Properties predicted by machine learning (not calculations):

| formula | theory | remark | φBp [eV] |
|---|---|---|---|
| Pnnm CuSe2(010) on R-3c TeO3(10-11) | ML-r2SCAN+rVV10 with HSE06 band edges | this method failed a lab check | 3.17 |
| Pm3̄m Ni₃Si(110) contact to Fddd RuAl₂(001) | ML-r2SCAN+rVV10 with HSE06 band edges | this method failed a lab check | -0.21 |
| Cmcm ZrGe2(010) on Pnma YScO3(001) | ML-r2SCAN+rVV10 with HSE06 band edges | this method failed a lab check | 3.94 |
| Fm-3m Au(100) on I4/mmm BaO2(001) | ML-r2SCAN+rVV10 with HSE06 band edges | this method failed a lab check | 1.39 |
| I4/mmm Pt2Si(100) on Fm-3m SrTe(100) | ML-r2SCAN+rVV10 with HSE06 band edges | this method failed a lab check | 1.26 |
| C2/m Nb₂Se(001) contact to R3̄m Cs₂O(0001) | ML-r2SCAN+rVV10 with HSE06 band edges | this method failed a lab check | 0.47 |
| Cmcm NbB(010) contact to I4̄2d CuGaSe₂(110) | ML-r2SCAN+rVV10 with HSE06 band edges | this method failed a lab check | 0.85 |
| Cmcm ZrSi2(021) on R-3m Bi2Se3(0001), fit 2 | ML-r2SCAN+rVV10 with HSE06 band edges | this method failed a lab check | 0.99 |
| Fm3̄m Pt(111) contact to Fm3̄m BaSe(100) | ML-r2SCAN+rVV10 with HSE06 band edges | this method failed a lab check | 1.74 |
| Pm3̄m VIr₃(111) contact to R3̄m RbYS₂(101̄4) | ML-r2SCAN+rVV10 with HSE06 band edges | this method failed a lab check | 2.41 |
| Im3̄m K(110) contact to F4̄3m LiZnP(110) | ML-r2SCAN+rVV10 with HSE06 band edges | this method failed a lab check | 1.19 |
| Cmcm ScGe₂(010) contact to P4̄m2 InGaAs₂(100) [zincblende (110)] | ML-r2SCAN+rVV10 with HSE06 band edges | this method failed a lab check | 0.48 |
| Fm3̄m GdSb(100) contact to R3̄c AlF₃(0001) | ML-r2SCAN+rVV10 with HSE06 band edges | this method failed a lab check; 4f levels left out | 7.70 |
| Pm3̄m HoRh(110) contact to Pca2₁ CoAsS(010) | ML-r2SCAN+rVV10 with HSE06 band edges | this method failed a lab check; 4f levels left out | 1.16 |
| Pnnm PtGe₂(010) contact to I4̄2d CuBS₂(110) | ML-r2SCAN+rVV10 with HSE06 band edges | this method failed a lab check | 1.31 |
| Fm3̄m Au(111) contact to P4₂/nmc Zn₃P₂(100) | ML-r2SCAN+rVV10 with HSE06 band edges | this method failed a lab check | 0.34 |
| Fm3̄m Au(110) contact to Fm3̄m CaF₂(111) | ML-r2SCAN+rVV10 with HSE06 band edges | this method failed a lab check | 5.23 |
| P6₃/mmc Dy(101̄1) contact to C2/m Lu₂Si₂O₇(010) | ML-r2SCAN+rVV10 with HSE06 band edges | this method failed a lab check; 4f levels left out | 5.24 |
| P2₁/m MoTe₂(001) contact to P4₂/mnm FeF₂(110) | ML-r2SCAN+rVV10 with HSE06 band edges | this method failed a lab check | 1.67 |
| P6₃/mmc Zr(101̄0) contact to P2/c ScTaO₄(110), fit 3 | ML-r2SCAN+rVV10 with HSE06 band edges | this method failed a lab check | 4.87 |
| Fm3̄m CoSi₂(110) contact to F4̄3m BeS(110) | ML-r2SCAN+rVV10 with HSE06 band edges | this method failed a lab check | 2.58 |
| Cmcm TiSi₂(021) contact to P4₂/mnm GeO₂(100) | ML-r2SCAN+rVV10 with HSE06 band edges | this method failed a lab check | 3.77 |
| Pnma NiGe(001) on R-3c Al2O3(0001) | ML-r2SCAN+rVV10 with HSE06 band edges | this method failed a lab check | 3.57 |
| I4₁md TaP(101) contact to P2₁/c LaVO₄(001) | ML-r2SCAN+rVV10 with HSE06 band edges | this method failed a lab check | 4.22 |
| I4/mmm ZrAl₃(001) contact to R3̄m Bi₂Te₂S(0001), fit 2 | ML-r2SCAN+rVV10 with HSE06 band edges | this method failed a lab check | 1.00 |
| Fm3̄m Cu(110) contact to Ibam Ba₂ZnAs₂(010) | ML-r2SCAN+rVV10 with HSE06 band edges | this method failed a lab check | 0.84 |
| Pm-3m VRh3(111) on C2/c CaAl4O7(100) | ML-r2SCAN+rVV10 with HSE06 band edges | this method failed a lab check | 3.98 |
| I4₁md TaAs(001) contact to R3̄m Bi₂Te₃(0001) | ML-r2SCAN+rVV10 with HSE06 band edges | this method failed a lab check | 0.84 |
| Fm-3m Au(111) on C2/c Ta2O5(100) | ML-r2SCAN+rVV10 with HSE06 band edges | this method failed a lab check | 3.99 |
| P6̄m2 WN(101̄0) contact to Pmn2₁ Cu₂MgSiSe₄(010) | ML-r2SCAN+rVV10 with HSE06 band edges | this method failed a lab check | 0.76 |
| C2/m Ni₃Sn₄(201̄) contact to Fm3̄m CaSe(100) | ML-r2SCAN+rVV10 with HSE06 band edges | this method failed a lab check | 1.77 |
| I41md TaAs(001) on P4mm PbTiO3(100) | ML-r2SCAN+rVV10 with HSE06 band edges | this method failed a lab check | 2.60 |